Surrogate-model predictions

According to ML-predicted r²SCAN+rVV10, the PtSe₂(0001)/NiS(101̄1) interface has a work of separation W_sep of 0.3 J m-2.